Task: estimate the ML-r²SCAN with HSE06 band edges result for interstitial Si in SrSiAs2 (I-42d) (in the growth that favours it most) (remark: further charges may be stable).
Answer: formation energy with Fermi level at valence band top (charge -1) 3.84 eV